Rough figures, taken from calculations and perturbed at random.

When the a-Si0.7Al0.3O1.85–4H-SiC interface (remark: a learned potential made the glass; this method failed a lab check: barrier for electrons) is treated with approximate r²SCAN with hybrid band edges, the electron barrier is 2.66 eV.
The table lists the approximate r²SCAN+rVV10 with HSE06 band edges electron barrier for Im-3m V(110) on F-43m CdSe(110) (remark: this method failed a lab check: a barrier's change between two metals on one substrate) as about -0.40 eV.
Property: electron barrier; system: BaSi6 on Si(001) (remark: this method failed its lab check); approximate r²SCAN with HSE06 band edges value: 0.60 eV.
Using approximate r²SCAN with HSE06 band edges, we find that the electron barrier for the ZnTe(001)–ZrB12 interface (remark: this method failed its lab check) is 0.8 eV.
The approximate r²SCAN+rVV10 with HSE06 band edges electron barrier for 1L-GeS supported on TiC(100) (remark: the sheet didn't stay whole; this method failed a lab check: a barrier's change between two contacts, against spectra) is 1.94 eV.
The short answer is that the approximate r²SCAN with HSE06 band edges electron barrier for the AlGaN2(0001)–FePt3 interface (remark: this method failed its lab check) is about 2.6 eV.
The approximate r²SCAN with HSE06 band edges value of the electron barrier for the CdS(0001)–CuAl2 interface (remark: this method failed its lab check) is about -0.1 eV.
Within approximate r²SCAN+rVV10 with HSE06 band edges, the electron barrier for monolayer SnSe2 on Bi(0001) (remark: this method failed a lab check: a barrier's change between two contacts, against spectra) comes to 0.0 eV.
